Estimates for ideal, clean interfaces

[surrogate r2SCAN+rVV10] P42/mnm MgSb2O6(001) on F-43m ScPtSb(100): work of separation = 3.36 J/m²
[surrogate r2SCAN+rVV10] OsB₂(210)–TiN(001) interface (remark: this method has passed no lab check, and failed one on pairs that react): work of separation = 1.72 J/m²
[surrogate r2SCAN+rVV10] Re(101̄1) [P6₃/mmc]/MoC(112̄0) [P6̄m2] interface: work of separation = 6.08 J/m²
[surrogate r2SCAN+rVV10] TiIr₃(100) [Pm3̄m]/Ru₅Si₃(010) [Pbam] interface: work of separation = 5.02 J/m²
[surrogate r2SCAN+rVV10] MgAu(110) [Pm3̄m]/CdS(100) [F4̄3m] interface (remark: this method failed a lab check: work of separation): work of separation = 1.23 J/m²
[surrogate r2SCAN+rVV10] MoP(101̄0) [P6̄m2]/Ta₅B₆(111) [Cmmm] interface: work of separation = 3.45 J/m²
[surrogate r2SCAN+rVV10] Cmcm CaTi2O4(001) on Fm-3m Yb(111): work of separation = 1.54 J/m²
[surrogate r2SCAN+rVV10] TaB(001) [Cmcm]/Pd₃S(001) [Cmcm] interface: work of separation = 4.43 J/m²
[surrogate r2SCAN+rVV10] P4/mmm PdHg(101) on I4/mcm Ta5Si3(110): work of separation = 3.18 J/m²
[surrogate r2SCAN+rVV10] YPt₃(110) [Pm3̄m]/Ca₂SiO₄(100) [Pnma] interface (remark: this method failed a lab check: work of separation): work of separation = 1.36 J/m²
[surrogate r2SCAN+rVV10] Cu₆Sn₅(001) [C2/c]/Mo₂B(101) [I4/mcm] interface: work of separation = 3.48 J/m²
[surrogate r2SCAN+rVV10] TaN(101̄1) [P6̄2m]/LaN(100) [Fm3̄m] interface (remark: this method failed a lab check: work of separation): work of separation = 1.95 J/m²
[surrogate r2SCAN+rVV10] Nb₃Te(111) [Pm3̄n]/Bi₂GeTe₄(0001) [R3̄m] interface (remark: this method failed a lab check: work of separation): work of separation = 2.2 J/m²
[surrogate r2SCAN+rVV10] Be(101̄1) [P6₃/mmc]/WSi₂(101) [I4/mmm] interface: work of separation = 3.4 J/m²
[surrogate r2SCAN+rVV10] P63/mmc Zn(0001) on P21/c HfO2(10-1) (remark: this method failed a lab check: work of separation): work of separation = 0.79 J/m²
[surrogate r2SCAN+rVV10] Pm-3m ThRh3(100) on Fm-3m Ac(111): work of separation = 4.21 J/m²
[surrogate r2SCAN+rVV10] NbN(100) [Fm3̄m]/Mo₅Si₃(101) [I4/mcm] interface: work of separation = 2.69 J/m²
[surrogate r2SCAN+rVV10] ScNi₂(110) [Fd3̄m]/CaZrO₃(001) [Pnma] interface (remark: this method failed a lab check: work of separation): work of separation = 2.07 J/m²
[surrogate r2SCAN+rVV10] AlSb(100) [F4̄3m]/GdInO₃(101̄0) [P6₃cm] interface: work of separation = 1.95 J/m²
[surrogate r2SCAN+rVV10] W(110) [Im3̄m]/ZrO₂(001) [P4₂/nmc] interface (remark: this method failed a lab check: work of separation): work of separation = 2.2 J/m²
[surrogate r2SCAN+rVV10] Cmcm Pd3Te2(010) on F-43m GaAs(110) (remark: this method failed a lab check: work of separation): work of separation = 1.16 J/m²
[surrogate r2SCAN+rVV10] P63/mcm Y5Ge3(0001) on F-43m GaSb(111)A (remark: this method failed a lab check: work of separation): work of separation = 2.17 J/m²
[surrogate r2SCAN+rVV10] P63/mmc Mg(10-11) on P63/mmc Lu(10-10): work of separation = 2.01 J/m²
[surrogate r2SCAN+rVV10] YSe(100) [Fm3̄m]/Ca(110) [Fm3̄m] interface: work of separation = 0.72 J/m²
[surrogate r2SCAN+rVV10] Fm-3m HfN(100) on Fm-3m NaI(100) (remark: this method failed a lab check: work of separation): work of separation = 0.58 J/m²
[surrogate r2SCAN+rVV10] NbAu₂(101̄0) [P6/mmm]/Mo₅Si₃(110) [I4/mcm] interface: work of separation = 4.49 J/m²
[surrogate r2SCAN+rVV10] P63/mcm Ti5Si3(10-10) on Fm-3m VH2(110): work of separation = 4.41 J/m²
[surrogate r2SCAN+rVV10] ZrNi₃(101̄0) [P6₃/mmc]/Cu(110) [Fm3̄m] interface: work of separation = 3.75 J/m²
[surrogate r2SCAN+rVV10] Pb₂ZrTiO₆(110) [I4mm] [perovskite (100)]/AgLaOS(102) [P4/nmm] interface: work of separation = 1.47 J/m²
[surrogate r2SCAN+rVV10] CdSiAs₂(110) [I4̄2d]/RbDyO₂(101̄1) [R3̄m] interface: work of separation = 0.85 J/m²
[surrogate r2SCAN+rVV10] I4/mmm TaNi2(112) on P6/mmm TaB2(10-11): work of separation = 4.24 J/m²
[surrogate r2SCAN+rVV10] rutile-type GeO₂(110)–CoAl(110) interface (remark: this method failed a lab check: a work of adhesion's change between two substrates): work of separation = 1.75 J/m²